Surrogate-model predictions

ML-HSE06 gives Ru on Si's site next to interstitial Cu in diamond cubic Si (Fd-3m) (remark: shallow levels aren't counted) a (2+/+) charge transition level above the VBM of 0.32 eV. estimated HSE06 predicts that the $\mathrm{Al_{Si}}$–$\mathrm{Sn_{Si}}$ center in beta-Si$_3$N$_4$ (remark: shallow levels aren't counted) has a (0/-) charge transition level above the VBM of 0.68 eV. ML-predicted HSE06 predicts that Al on Sc's site next to Na on Sc's site in bixbyite Sc2O3 has a complex binding energy (($\mathrm{Al_{Sc}}$-$\mathrm{Na_{Sc}}$) (q = -2) formed from $\mathrm{Al_{Sc}}$ (q = 0) + $\mathrm{Na_{Sc}}$ (q = -2), energy cost of separating the pair) of 0.27 eV. ML-HSE06 predicts that the $\mathrm{Si_{Ti}}$–$\mathrm{O_{i}}$ center in anatase TiO$_2$ (#141) has a complex binding energy (($\mathrm{Si_{Ti}}$-$\mathrm{O_{i}}$) (q = 0) formed from $\mathrm{Si_{Ti}}$ (q = 0) + $\mathrm{O_{i}}$ (q = 0), energy cost of separating the pair) of 0.37 eV. surrogate HSE06 gives vacancy-assisted diffusion of substitutional tantalum on zinc sites in cubic ZnS (#216) (zinc-blende, charge state -2) a migration barrier of 1.66 eV. estimated HSE06 predicts that C on La's site next to Zn on La's site in rhombohedral LaAlO3 (R-3c) (remark: shallow levels aren't counted) has a (3+/2+) charge transition level above the VBM of 0.25 eV. ML-HSE06 gives the $\mathrm{Ge_{Al}}$–$\mathrm{F_{i}}$ center in α-Al$_2$O$_3$ a complex binding energy (($\mathrm{Ge_{Al}}$-$\mathrm{F_{i}}$) (q = +2) formed from $\mathrm{Ge_{Al}}$ (q = +1) + $\mathrm{F_{i}}$ (q = +1), energy cost of separating the pair) of -0.45 eV. ML-predicted HSE06 predicts that C on Ga's site next to C on O's site in β-Ga2O3 (C2/m) has a complex binding energy (($\mathrm{C_{Ga}}$-$\mathrm{C_{O}}$) (q = +1) formed from $\mathrm{C_{Ga}}$ (q = +1) + $\mathrm{C_{O}}$ (q = 0), energy cost of separating the pair) of 2.09 eV. ML-predicted HSE06 predicts that the $\mathrm{Cu_{W}}$–$\mathrm{Sc_{W}}$ center in 2H-WS$_2$ (#194) has a complex binding energy (Fermi energy at the valence band edge, energy cost of separating the pair) of 0.58 eV. estimated HSE06 gives interstitial arsenic diffusion in orthorhombic HfO$_2$ (#29) (polar orthorhombic, charge state 0) a migration barrier of 1.18 eV. estimated HSE06 predicts that the $\mathrm{Ba_{C}}$–$\mathrm{O_{i}}$ center in cubic diamond (C) (remark: shallow levels aren't counted) has a (-/2-) charge transition level above the VBM of 3.95 eV. ML-predicted HSE06 gives the $\mathrm{F_{N}}$–$\mathrm{W_{Ga}}$ center in α-GaN a complex binding energy (($\mathrm{F_{N}}$-$\mathrm{W_{Ga}}$) (q = +1) formed from $\mathrm{F_{N}}$ (q = 0) + $\mathrm{W_{Ga}}$ (q = +1), energy cost of separating the pair) of 1.05 eV. estimated HSE06 gives the $\mathrm{Mg_{In}}$–$\mathrm{Li_{i}}$ center in bixbyite In$_2$O$_3$ (#206) (remark: shallow levels aren't counted) a (+/0) charge transition level above the VBM of 0.37 eV. surrogate HSE06 predicts that a lithium interstitial defect neighboring a vanadium interstitial defect in zincblende SiGe (#216) (modeled as an ordered alloy) has a complex binding energy (Fermi energy at mid-gap, energy cost of separating the pair) of 0.02 eV. ML-r2SCAN predicts that Mn migration by the interstitial mechanism in Si2N2O (Cmc21) (orthorhombic, charge +1) has a migration barrier of 0.34 eV. ML-HSE06 gives Mg on Ga's site next to Na on Ga's site in InGaZnO4 (P2/m) (an ordered alloy) a complex binding energy (($\mathrm{Mg_{Ga}}$-$\mathrm{Na_{Ga}}$) (q = -2) formed from $\mathrm{Mg_{Ga}}$ (q = -1) + $\mathrm{Na_{Ga}}$ (q = -1), energy cost of separating the pair) of -0.15 eV. ML-HSE06 gives a vacancy on the magnesium sublattice neighboring a vanadium interstitial defect in rocksalt MgO (remark: shallow levels aren't counted) a (2+/+) charge transition level above the VBM of 0.26 eV. estimated r2SCAN gives Hf migration by the vacancy mechanism in BAs (F-43m) (zinc-blende, on B's site, paired with a vacancy of B, charge -2) a migration barrier of 3.72 eV. ML-estimated r2SCAN gives vacancy-assisted diffusion of substitutional tin on nitrogen sites in cubic TiN (#225) (rock-salt) a migration barrier of 4.86 eV. ML-estimated r2SCAN predicts that interstitial ruthenium diffusion in cubic GaSb (#216) (zinc-blende, charge state +4) has a migration barrier of 1.52 eV. estimated HSE06 predicts that the $\mathrm{Li_{Ga}}$–$\mathrm{H_{i}}$ center in 3C-GaP has a complex binding energy (($\mathrm{Li_{Ga}}$-$\mathrm{H_{i}}$) (q = -1) formed from $\mathrm{Li_{Ga}}$ (q = -2) + $\mathrm{H_{i}}$ (q = +1), energy cost of separating the pair) of 1.72 eV. estimated r2SCAN gives vacancy-assisted diffusion of substitutional molybdenum on gold sites in cubic Au (#225) (fcc) a migration barrier of 1.09 eV. estimated HSE06 gives the $\mathrm{Lu_{B}}$–$\mathrm{F_{i}}$ center in h-BN (remark: shallow levels aren't counted) a (+/0) charge transition level below the CBM of 3.93 eV. estimated HSE06 predicts that interstitial niobium diffusion in cubic Cu$_2$O (#224) (cuprite, charge state +1) has a migration barrier of 0.8 eV.